Learned estimates of DFT results:

Task: estimate the ML-r2SCAN meta-GGA result for Au₂Mg₃In (Cm, #8).
Answer: DOS at the Fermi level 0.293 per eV per atom